SrInGe$_{4}$N$_{7}$ (11$\bar{2}$0) (P6$_{3}$mc, no. 186) by ML-r²SCAN => valence band maximum below the vacuum level 5.73 eV
NaLuCl4 (Pbcn), (001) surface by ML-r²SCAN => valence band maximum below the vacuum level 8.11 eV